Output of a DFT surrogate.

- C18H18Ge2O10 (P-1): ML-r2SCAN+rVV10 shifted to the HSE06 gap double refraction at long wavelengths 0.28